Surrogate-model predictions

diamond cubic Si in Fd-3m, Ag on Si's site next to interstitial Fe
functional: ML-estimated HSE06
binding energy Eb for Fermi level at the valence band maximum (positive = bound): 0.71 eV

zincblende AlAs in F-43m, complex of a Zn dopant on an Al site and a Se dopant on an As site
functional: ML-HSE06
binding energy Eb for Se_As (q = +1) + Zn_Al (q = -1) -> (Se_As–Zn_Al) (q = 0) (positive = bound): 0.63 eV

alpha-Ge, complex of an interstitial Li atom and a F substitutional
functional: ML-estimated HSE06
binding energy Eb for F_Ge (q = 0) + Li_i (q = +1) -> (F_Ge–Li_i) (q = +1) (positive = bound): 0.82 eV

antiferrodistortive TiSrO3, complex of a La dopant on a Ti site and a Be dopant on a Sr site
functional: ML-HSE06
binding energy Eb for Fermi level in the middle of the gap (positive = bound): 0.56 eV

rhombohedral AlLaO3 in R-3c, complex of an interstitial C atom and a Br dopant on an O site
functional: ML-HSE06
binding energy Eb for Fermi level at the conduction band minimum (positive = bound): 0.77 eV

2H-MoS2, complex of an interstitial Fe atom and an Y dopant on a Mo site
functional: ML-HSE06
binding energy Eb for neutral defects (positive = bound): 2.71 eV

wurtzite AlN in P6_3mc, complex of an interstitial vanadium atom and a K dopant on an Al site
functional: estimated HSE06
binding energy Eb for neutral defects (positive = bound): 6.44 eV

alpha-quartz SiO2 in P3_221, complex of an interstitial vanadium atom and an interstitial K atom
functional: surrogate HSE06
binding energy Eb for Fermi level at the conduction band minimum (positive = bound): 0.11 eV